# A fitted model's guesses for real and hypothetical materials

Im-3m Na(110) on I4/mmm CaO2(001) by ML-r2SCAN+rVV10 with HSE06 band edges (remark: this method failed a lab check) → Φ<sub>Bn</sub> 2.10 eV
Ta<sub>2</sub>NbO<sub>7</sub>F (space group Cmmm, orthorhombic) by ML-r2SCAN → modulus of rigidity 118 GPa
Pd<sub>4</sub>AgAu<sub>4</sub>(001) surface (space group I4/mmm, tetragonal) by ML-PBEsol → vacuum work function 5.18 eV
NbSe<sub>2</sub> (0001) covered by AuZn (110) by ML-r2SCAN+rVV10 (remark: this method failed a lab check) → work of separation W<sub>sep</sub> 0.94 J m⁻²